# Machine-learning estimates for possibly hypothetical materials (not calculations)

Task: estimate the ML-r²SCAN result for Y2CuSn2 [C2/m].
Answer: log moment slope with log volume -0.11

Task: estimate the ML-r²SCAN+U result for MnVAsO6 [P42nm].
Answer: log moment slope with log volume 0.53

Task: estimate the ML-r²SCAN+rVV10 result for B8H20N14Ni [P-1].
Answer: log moment slope with log volume 0.01

Q: What does ML-r²SCAN+U give for TiCo2(As2O7)2 [P1]?
A: The log moment slope with log volume is 0.02.

Task: estimate the ML-r²SCAN result for CuGeTe2 [I-42d].
Answer: log moment slope with log volume 1.24

Task: estimate the ML-r²SCAN result for Mn3VSb4 [I-42m].
Answer: log moment slope with log volume 0.75

Q: What does ML-r²SCAN+U give for Bi4FeAl7O18 [P2]?
A: The log moment slope with log volume is 0.02.

Task: estimate the ML-r²SCAN result for CaCr6Si6 [Amm2].
Answer: log moment slope with log volume 2.52

Task: estimate the ML-r²SCAN result for Cr3RuCo4 [I4/mmm].
Answer: log moment slope with log volume 1.76

Q: What does ML-r²SCAN give for Nb2Re4SiP [Cmcm]?
A: The log moment slope with log volume is 5.40.

Task: estimate the ML-r²SCAN result for CuPtTeO6 [C2/c].
Answer: log moment slope with log volume -0.03

Task: estimate the ML-r²SCAN result for Ba4Cu3ZrO9 [Pm-3n].
Answer: log moment slope with log volume 0.25

Task: estimate the ML-r²SCAN result for Ga2Co12P7 [P-6].
Answer: log moment slope with log volume 1.83

Q: What does ML-r²SCAN give for SrIr2O6 [P-31m]?
A: The log moment slope with log volume is 0.30.

Task: estimate the ML-r²SCAN+U result for Ca3CoSb4O10 [Pca2_1].
Answer: log moment slope with log volume 0.01

Q: What does ML-r²SCAN give for TaCo4Ga3 [I4/mmm]?
A: The log moment slope with log volume is 1.67.